According to ML-r2SCAN+rVV10 with HSE06 band edges, silicon carbide (110) [F-43m] with a zinc-blende silver iodide (111)B overlayer, coincidence cell 3 has a valence band discontinuity ΔEv (positive if higher in the film) of 0.38 eV.
According to ML-r2SCAN+rVV10 with HSE06 band edges, tin selenide (100) [Pnma] with a trigonal Li2CeP2(0001) overlayer has a valence band discontinuity ΔEv (positive if higher in the film) of -0.41 eV.